Learned estimates of DFT results for real and hypothetical materials:

## tungsten platinum carbide W<sub>3</sub>Pt<sub>3</sub>C (space group No. 227)
ML-DFT-r2SCAN results
700–1350 nm absorption cross section per volume of a sphere in water in the small-particle limit: 3.3 μm²/μm³

## intermetallic LaZnAl<sub>4</sub> (space group No. 63)
ML-DFT-r2SCAN results
700–1350 nm absorption cross section per volume of a sphere in water in the small-particle limit: 3.2 μm²/μm³